Estimates, from a fitted model

# ML-estimated band gap energy [electron-volts]
SrHf0.67Ti0.33O3 = 3.73
BiS3 = 1.05
EuGdAgS3 = 1.96
Mg9Al8In2Te6S18 = 3.18
K5Ru0.42Sb2.58 = 0.61
Cd0.99Bi0.01O = 2.47
Mg6TiSi4 = 0.60
ReAgS4 = 1.21
LaAl3Ga4O12 = 5.30
PrFeO2.76S0.24 = 1.63
Sr0.97Pb0.03Ag2SnS4 = 1.59
Te0.75S0.25 = 0.83
Mn0.72Zn0.28GeN2 = 2.67
Ba2As1.2Sb0.8S5 = 1.92
Cd0.98Al0.02O (space group Fm-3m) = 2.55
KCaGeClO3 = 5.41
LaTi4CuO6 = 0.31
CsSn0.11Ge0.89Br3 = 2.36
NaAl3Se5 = 3.52
Cs2AsAg (space group C2221) = 1.23
NaAg5S3 = 1.22
NaZrCuTe3 (space group Pnma) = 0.46
CrCu3LiS4 = 1.39
Co(BO2)2 = 4.16
KLa3SiS7 = 3.16
Ag2.1Li0.9AsSe3 = 1.67
TlGa0.2In0.8Te2 = 0.84
CsAsS2 = 2.63
Cd12Hf17(B4O29)2 = 4.55
Cs2SeBr6 (cesium hexabromoselenate) = 2.19
La4InBiO9 = 3.36
Sn0.49Ge0.51Se = 0.95